Mn₅Ga₂C₃ (R3̄m, rhombohedral), Mn vacancy hopping, path: the easiest
functional: ML-r2SCAN on a learned potential's paths
E_mig: 2.45 eV

film of Ga₂AsP (100) [zincblende (110)] on xenon (110)
functional: ML-r2SCAN+rVV10 with HSE06 band edges
barrier height for holes going from Ga₂AsP to Xe: 3.01 eV

amorphous Co75B13Fe12
functional: ML-r2SCAN
remark: a learned potential made the glass
E_form: 0.05 eV atom⁻¹

K₂Y₅Sb₆ (R3̄m, rhombohedral)
functional: ML-r2SCAN+rVV10
E_f: -1.12 eV atom⁻¹

film of K₂Pt (110) on barium oxide (100)
functional: ML-r2SCAN+rVV10 with HSE06 band edges
barrier height for holes going from K₂Pt to BaO: 0.83 eV

K₂SrF₄ (I4̄2d, tetragonal)
functional: ML-r2SCAN
hole effective mass mp*: 12.1 m₀

AgInGeTe₄ (I4̄, tetragonal), substitutional P on the Ge site
functional: ML-HSE06
remark: further charges may be stable
(1+/0) charge transition level above the VBM: 0.88 eV

LaIn₂Ge (P4mm, tetragonal), (001) slab
functional: ML-r2SCAN
workfunction: 3.94 eV

La₃SbN (P6₃/mmc, hexagonal)
functional: ML-r2SCAN+rVV10
ωp: 2.97 eV

amorphous In72Ta28 oxide
functional: ML-r2SCAN
remark: a learned potential made the glass
total dielectric constant (electronic + ionic): 18.0

amorphous Mg57Te43 oxide
functional: ML-r2SCAN+rVV10
remark: a learned potential made the glass
volumetric mass density: 4.59 g cm⁻³

YCdFeO3 (P-1)
functional: ML-r2SCAN+rVV10
estimated band-gap energy: 0.09 eV